The following values are all machine-learning estimates of the named functional's results, rather than calculations or measurements. Some random noise has been added.

Evaluating the relaxed work of separation for TiN(001) in contact with TiSi2(111) (C49 structure) across an interface containing N at 2.9 atoms per nm² (remark: not checked against measurements) with surrogate r2SCAN gives 0.9 J/m².
Based on surrogate HSE06, the binding energy (neutral pair relative to its separate neutral parts, positive if bound) for a defect pair in Ge with the C_i defect next to the Mo interstitial is estimated at 2.09 eV.
Surrogate r2SCAN interfacial segregation energy for the Se_Si substitutional defect at the interface that Si(001) forms with LaCu2 (remark: an idealized interface): about -3.20 eV.
We report the surrogate r2SCAN relaxed work of separation (impurity left on the energetically preferred surface) for the Au(111)/K-ended cubic perovskite-type KMgF3(001) boundary decorated with O impurities at 5.3e14 cm⁻² (remark: not checked against measurements) as about 0.1 J/m2.
This section concerns amorphous Al2O3 on Si(001) with S at an interstitial site at the interface (remark: an idealized interface; a learned potential made the glass), whose dopant segregation energy in surrogate r2SCAN is -1.13 eV.
What does surrogate HSE06 give for the neutral-pair binding energy (positive when the pair is more stable than its separate neutral parts) of the 1NN complex of an interstitial Au atom with Cr substituting for Si in SiGe (F-43m)? 2.57 eV.
The dopant segregation energy that surrogate r2SCAN assigns to an extra F atom between lattice sites at the interface of amorphous Sc0.8Y0.2O1.5 on Si(001) (remark: an idealized interface; a learned potential made the glass) is -3.51 eV.
The table lists the surrogate r2SCAN+rVV10 relaxed work of separation (impurity left on the energetically preferred surface) for niobium monoxide-type NbO(110) covered first with 10.0 atoms/nm² of Cl and then with Bi(0001) (remark: this method has passed no lab check, and failed one on pairs that react) as 0.6 J/m2.
Based on surrogate HSE06, the pair binding energy (energy of the isolated neutral defects minus that of the neutral pair) for a pair of adjacent defects in θ-Al2O3 comprising the N interstitial and the O_i defect is estimated at 3.2 eV.
Turning to a film of NiAl(110) on WB(110) (α-MoB structure) with 12.5 atoms of C per square nanometre at the interface (remark: not checked against measurements), the surrogate r2SCAN relaxed film-substrate work of separation amounts to 2.0 J/m2.
